Properties predicted by machine learning for known or invented materials.

[ML-DFT (r2SCAN)] monoclinic SbBiO5 [C2/c]: hole effective mass = 4 mₑ
[ML-r2SCAN+rVV10] orthorhombic Li4TiSe4 (lithium titanium selenide) [Pnma]: hole effective mass = 1.6 mₑ
[ML-DFT (r2SCAN)] spinel CoIn2S4: hole effective mass = 1.6 mₑ
[ML-r2SCAN+rVV10] NaCdBrCl2 [P4/mmm]: hole effective mass = 1.1 mₑ
[ML-DFT (r2SCAN)] LiScRhSb [F-43m]: hole effective mass = 0.3 mₑ
[ML-DFT (r2SCAN)] Li2ZnF4 [Pnma]: hole effective mass = 5 mₑ
[ML-r2SCAN+rVV10] monoclinic B12H14AgN3O3S [Pc]: hole effective mass = 6 mₑ
[ML-r2SCAN+U] triclinic KNa2MoF7 (potassium sodium molybdenum fluoride) [P-1]: hole effective mass = 28 mₑ